Q: What does ML-DFT (r2SCAN) give for HfAl(100) surface in P4/mmm, No. 123?
A: The work function is 4.31 eV.

Task: estimate the ML-DFT (r2SCAN) result for Sc₄V₅C₉(2-1-12) surface in P-31m, No. 162.
Answer: work function 3.92 eV

Q: What does ML-DFT (r2SCAN) give for Ba₃Au₄Bi₄(013) surface in Immm, No. 71?
A: The work function is 3.34 eV.

Q: What does ML-DFT (r2SCAN) give for Y₆N₃S₂(100) surface in C2/m, No. 12?
A: The work function is 3.03 eV.